TiPtGe (F-43m, No. 216), interstitial germanium (Ge_i) diffusion, path: the easiest by ML-r2SCAN on a learned potential's paths → migration barrier 1.1 eV
Ti8Hg6Ir5 (P-3m1, No. 164) by ML-r2SCAN → energy of formation -0.5 eV/atom